Estimates, from a fitted model

Columns: ML-estimated Debye temperature [K]; ML-estimated volume per atom [Å³]; ML-estimated shear modulus G [GPa]; ML-estimated formation enthalpy [eV atom⁻¹]; ML-estimated modulus of compression [GPa]
Im-3 La0.1615Sc0.0085Co4Sb11.64 309 23.0 62 -0.19 90
As2PrRh2 302 17.87 57 -0.98 120
Pt16Al6Sr3P6 235 16.54 53 -0.92 160
NbZn2Ag3O6 292 13.31 34.3 -1.47 120
C2O2F2Br 182 15.24 5.1 -1.03 8
KSb2ZnMn2 202 25.9 18.2 -0.35 30
Pt3Ga2 256 14.94 59 -0.59 200
Sn2Os2O7 438 11.65 91 -1.44 220
Se8Al41 391 20.2 35.2 -0.23 66
K6CaMg2As4 231 31.8 11.7 -0.72 23
YNbZr 227 24.2 28.0 -0.04 77
Os2NaO6 352 12.41 73 -1.22 160
Sb2Se6O21 254 14.74 16.9 -0.88 25
Te13La 160 34.1 15.1 -0.24 27
Fe2GeS4 335 18.74 31.1 -0.52 68
La3Re7 174 19.90 38.1 -0.04 160
Pd4Ga8Dy 304 16.19 49.7 -0.61 120
Zr5.95Ga0.085Cr0.765Te2.2 285 21.4 56 -0.64 110
Ni4Sb4.3Sn7.7 250 22.0 38.3 -0.22 80
Sn4V6Gd 368 18.04 67 -0.30 110
I4/mmm ScCu11.14Ga0.86 343 12.71 51 -0.11 130
Mo5P2.02B0.98 497 13.16 131 -0.48 280
Cr0.69Pt0.31Te2 191 25.1 22.6 -0.31 44
Ba2SbCd4O8 321 14.98 44.6 -1.89 110